Machine-learning estimates, not calculations

HfB2(10-11) [P6/mmm]/YZn(111) [Pm-3m] by estimated r²SCAN+rVV10 -> work of separation 3.2 J m⁻²
MoN(10-11) [P63mc]/TaNi2(110) [I4/mmm] by estimated r²SCAN+rVV10 -> work of separation 3.9 J m⁻²
FeNi(001) [P4/mmm]/K(111) [Im-3m] by estimated r²SCAN+rVV10 -> work of separation 0.92 J m⁻²
V(110) deposited on Ti-terminated CaTiO3(010) by estimated r²SCAN+rVV10 (remark: this method failed a lab check: a work of adhesion's change between two substrates) -> work of separation 2.82 J m⁻²
SrPd2(100) [Fd-3m]/Sr2NBr(0001) [R-3m] by estimated r²SCAN+rVV10 (remark: this method failed a lab check: work of separation) -> work of separation 0.66 J m⁻²
MgPd(111) [Pm-3m]/K2PdCl6(111) [Fm-3m] by estimated r²SCAN+rVV10 (remark: this method failed a lab check: work of separation) -> work of separation 1.58 J m⁻²
YbSi2(10-11) [P6/mmm]/Mg(0001) [P63/mmc] by estimated r²SCAN+rVV10 -> work of separation 1.32 J m⁻²
Mg(0001) on LaInO3(001) (orthorhombic perovskite structure) by estimated r²SCAN+rVV10 (remark: this method failed a lab check: a work of adhesion's change between two substrates) -> work of separation 2.17 J m⁻²
MoP(10-10) [P-6m2]/SrHg(110) [Pm-3m] by estimated r²SCAN+rVV10 -> work of separation 2.25 J m⁻²
Ti4O5(001) [I4/m]/CuNbO3(110) [C2/m] by estimated r²SCAN+rVV10 (remark: this method failed a lab check: work of separation) -> work of separation 1.77 J m⁻²
P63/mmc Be(10-11) on Cmcm La3TaO7(110) by estimated r²SCAN+rVV10 (remark: this method failed a lab check: work of separation) -> work of separation 1.76 J m⁻²
HfRu(111) [Pm-3m]/GaAs(111)B [F-43m] by estimated r²SCAN+rVV10 (remark: this method failed a lab check: work of separation) -> work of separation 3.35 J m⁻²